Estimates for ideal, clean interfaces

hexagonal MgB<sub>2</sub>(10-10)/B2 ErMg(111) interface by ML-predicted r2SCAN+rVV10 → work of separation 3.76 J/m²
F-43m BeTe(110) on P3121 GeO2(10-10) by ML-predicted r2SCAN+rVV10 → work of separation 1.88 J/m²
Pnnm CrB4(100) on Pm-3m TiIr3(100) by ML-predicted r2SCAN+rVV10 → work of separation 6.14 J/m²
P-3m1 Ti2O(10-10) on Fm-3m Ag(111) by ML-predicted r2SCAN+rVV10 → work of separation 3.22 J/m²
Pb(111)/BaWO<sub>4</sub>(101) (scheelite structure) interface by ML-predicted r2SCAN+rVV10 (remark: this method failed a lab check: a work of adhesion's change between two substrates) → work of separation 0.38 J/m²
orthorhombic ScSi(010)/hexagonal MoTe<sub>2</sub>(0001) interface by ML-predicted r2SCAN+rVV10 (remark: this method failed a lab check: work of separation) → work of separation 0.87 J/m²
R-3c Ga2O3(0001) on P63/mmc BaAgP(0001) by ML-predicted r2SCAN+rVV10 → work of separation 1.28 J/m²
P-421c Pd4S(110) on R3c BiAlO3(11-20) by ML-predicted r2SCAN+rVV10 (remark: this method failed a lab check: work of separation) → work of separation 1.83 J/m²
tetragonal ZrSiS(001)/tetragonal AcOCl(001) interface by ML-predicted r2SCAN+rVV10 (remark: this method failed a lab check: work of separation) → work of separation 0.32 J/m²
Td-TaIrTe<sub>4</sub>(001)/fcc Ag(111) interface by ML-predicted r2SCAN+rVV10 → work of separation 0.86 J/m²
cubic InAs(100)/monoclinic Sc<sub>2</sub>Si<sub>2</sub>O<sub>7</sub>(010) interface by ML-predicted r2SCAN+rVV10 → work of separation 0.91 J/m²
Immm Nb3B4(101) on R-3m PdCoO2(01-15) by ML-predicted r2SCAN+rVV10 → work of separation 4.42 J/m²